# Output of a DFT surrogate for real and hypothetical materials (not simulated directly)

compound	space group	case	theory	energy required to interchange two atoms on nearby lattice sites [eV]
orthorhombic intermetallic Pt₄Zn₂Ga	Immm	one gallium and one platinum atom with their lattice sites swapped, charge: 0	ML-DFT (r2SCAN)	1.41
Nb11Te9Mo2Ru	P-62m	Te and Mo on each other's sites, charge: 0	ML-DFT (r2SCAN)	2.93
hexagonal La₂Rh₆As₃ (lanthanum rhodium arsenide)	P6̄2m	one rhodium and one lanthanum atom with their lattice sites swapped, charge: 0	ML-DFT (r2SCAN)	4.30
Ba2NdCa3O9	Cmmm	Ba and Nd on each other's sites, charge: 0	ML-r²SCAN+U	1.07